Compound & Symmetry & Case & Functional & Remark & Transition level above valence band (0/-1) [eV] \\
\hline
Ba3BO3As & P6_3/mmc, No. 194 & C replacing As (CAs) & ML-r2SCAN with HSE06 band edges & further charges may be stable & 1.34 \\